{"compound": "PdTl2O5", "space_group": "P2/c", "method": "ML-r2SCAN+U", "vibrational Helmholtz free energy at 600 K [meV/atom]": -74}
{"compound": "Ga5Au2Ba", "space_group": "C2/m", "method": "ML-r²SCAN", "bulk/shear modulus ratio": 2.28}
{"compound": "RuSb2(110) with a RuAl(100) overlayer", "method": "ML-r2SCAN+rVV10", "interfacial dipole energy [eV]": 0.03}
{"compound": "Sn2Co3Ti2", "space_group": "P-4m2", "method": "ML-r²SCAN", "average elastic wave velocity vm [km s⁻¹]": 3.40}
{"compound": "CrSr2BaO5", "space_group": "I4/mcm", "method": "ML-r2SCAN+U+rVV10", "valence-band density-of-states effective mass [m₀]": 11.8}
{"compound": "KBaAgTe6P2Au", "space_group": "P1", "method": "ML-r2SCAN+rVV10 and r2SCAN", "ν of the strongest IR band [1/cm]": 346}
{"compound": "Rh2Mg9Y3", "space_group": "Immm", "method": "ML-r²SCAN", "Re(ε) at 633 nm": -8.7}
{"compound": "RhScSb4", "space_group": "Cmcm", "method": "ML-r²SCAN", "imaginary part of the interband dielectric function at 5 eV": 8.01}